Calculated results with some random noise added

{"compound": "β-Ga2O3", "system": "one Ti atom in place of a host Ga atom immediately neighbouring Al substituting for Ga", "method": "approximate HSE06", "complex binding energy for total charge 0 [eV]": 0.46}